Estimates from a network trained on simulations for known or invented materials (not calculations)

amorphous Mg58La42 oxide / ML-r2SCAN with HSE06's shift (remark: a learned potential made the glass; this method failed a lab check) / predicted Tauc gap energy E_T 4.96 eV
CuAu(101)/scheelite-type PbWO₄(101) interface / ML-r2SCAN+rVV10 (remark: this method failed a lab check) / W_sep 0.57 J m-2
amorphous 93.3SiO2·3.6Li2O·3.1TiO2 / ML-r2SCAN with HSE06's shift (remark: a learned potential made the glass; this method failed a lab check) / predicted Tauc gap energy E_T 5.23 eV
Rb3AgO [P63/mmc] / ML-HSE06 / predicted band gap 1.73 eV
Pd/H-terminated diamond(001) / ML-r2SCAN with HSE06 band edges (remark: this method failed a lab check) / n-type SBH 4.88 eV
ZnAgCaGe₂ [I4̄m2] / ML-r2SCAN / ΔH_f -0.36 eV per atom
Zr₀.₉₈Lu₀.₀₂O₁.₉₉ glass / ML-r2SCAN+rVV10 (remark: a learned potential made the glass) / formation energy per atom -3.66 eV per atom
interface of In₀.₁₂₅Al₀.₈₇₅As₀.₇₅P₀.₂₅ with Al₀.₃₁₂₅Ga₀.₆₈₇₅As grown on GaAs(001) / ML-HSE06 + SOC (remark: this method failed a lab check) / band offset CBM(second layer) − CBM(first layer) 0.17 eV
tungsten, dilute Mn impurity / ML-r2SCAN / enthalpy of dissolution of the solute from its elemental form 0.63 eV
orthorhombic CaTiO₃(010)/orthorhombic Bi₂TeO₅(100) stack / ML-r2SCAN+rVV10 (remark: this method failed a lab check) / W_sep 1.14 J m-2
Rb₉Ge₂Au₇Se₁₉ [P2/c] / ML-r2SCAN / ion-clamped dielectric constant (r²SCAN) 5.70
HfMgInCoBIr₆ [F4̄3m] / ML-r2SCAN / ω_p 3.22 eV
In₂CuRh₆ [P6̄2m] / ML-r2SCAN / shear modulus of elasticity 60 GPa
RhV₇ [I4/mmm], (100) surface / ML-r2SCAN / γ_surf 2.85 J m-2
monolayer BiOBr on ZrTe2 / ML-r2SCAN+rVV10 / unrelaxed work of separation W_sep 0.21 J m-2
CoSrO₄ [P2₁/c] / ML-HSE06 / clamped-ion dielectric permittivity ε(∞) 4.25